Every entry in this file is a machine-learned estimate of what the listed functional would return, not a calculated or measured result. Some random noise has been added.

The estimated HSE interstitial detachment energy (cost of moving the added interstitial far from the cluster, all species neutral) for an interstitial Al atom bound to the Sn3V cluster in Si (silicon) is 3.4 eV.
According to estimated HSE, the pairing energy (> 0 is attractive) for neutral defects for a scandium–manganese defect pair (Sc_Si–Mnᵢ) in zinc-blende Si₀.₅Ge₀.₅ (No. 216, modeled as an ordered alloy) equals 1.7 eV.
When a vacant site bordered by one P in substitutional positions in diamond-cubic Ge (Fd-3m) with an interstitial Au atom attached is treated with estimated HSE, the attachment energy (one extra neutral interstitial joining a neutral cluster, positive if bound) is 5.0 eV.
The estimated HSE data give the binding energy (positive if they attract) (between neutral defects) for C on Si's site next to Pd on Si's site in zinc-blende SiGe (F-43m, an ordered alloy) as 0.3 eV.
The association energy (neutral pair from neutral constituents, positive = bound) that estimated HSE assigns to Ni on Ge's site next to vanadium on Ge's site in zinc-blende SiGe (F-43m, an ordered alloy) is 1.2 eV.
The predicted total association energy (energy released when the vacancy and all dopants come together, all species neutral) for a vacancy with two Se and one In on neighbouring lattice sites in Si-I, using estimated HSE, is 6.8 eV.
According to estimated HSE, the binding energy (positive if they attract) (between neutral defects) for B on Si's site next to interstitial Al in zinc-blende SiGe (F-43m, an ordered alloy) equals about 1.74 eV.
The estimated HSE functional places the association energy for neutral pair from neutral constituents (positive = bound) for Na on Ge's site next to vanadium on Ge's site in zinc-blende SiGe (F-43m, an ordered alloy) at 1.7 eV.
System: the carbon interstitial paired with the zirconium interstitial in diamond cubic Si (Fd-3m); functional: estimated HSE; Eb for neutral defects (isolated defects minus complex): 1.69 eV.
If estimated HSE is used for the Ni-Al pair (NiGe–AlGe) in α-Ge, the resulting pairing energy (isolated defects minus complex) for neutral pair from neutral constituents is 0.1 eV.
If you need the E$_b$ for neutral defects (positive if bound) for Pt on Ge's site next to Sn on Ge's site in diamond-cubic Ge (Fd-3m), estimated HSE gives 0.21 eV.
For a H–N defect pair (HGe–NGe) in α-germanium, the Eb for neutral defects (positive means attraction) at the estimated HSE level of theory is 1.48 eV.
